Machine-learning estimates (not first-principles results):

ML-r2SCAN+rVV10 run on a-GeSiTeSe (atomic ratio Ge:Si:Te:Se = 5:7:11:77) (remark: a learned potential made the glass) finished: density = 4.25 g/cm³
ML-r2SCAN+rVV10 run on amorphous Zn66In19Ni15 oxide (remark: a learned potential made the glass) finished: density = 5.89 g/cm³
ML-r2SCAN+rVV10 run on amorphous Si85B15 oxynitride with 32% N (remark: a learned potential made the glass) finished: density = 2.42 g/cm³
ML-r2SCAN+rVV10 run on a-Al₂₉.₁Zn₁₃.₇O₅₇.₃ (remark: a learned potential made the glass) finished: density = 3.74 g/cm³
ML-r2SCAN+rVV10 run on a-Ta₂₆.₇Bi₂.₆O₇₀.₇ (remark: a learned potential made the glass) finished: density = 7.66 g/cm³
ML-r2SCAN+rVV10 run on a-Al₂₂.₁Ge₁₂.₉Zn₃O₆₂ (remark: a learned potential made the glass) finished: density = 3.88 g/cm³
ML-r2SCAN+rVV10 run on amorphous Bi39Nb22Ti21Y18 oxide (remark: a learned potential made the glass) finished: density = 6.40 g/cm³
ML-r2SCAN+rVV10 run on a-Al₃₆.₄Sc₃.₆O₆₀ (remark: a learned potential made the glass) finished: density = 3.22 g/cm³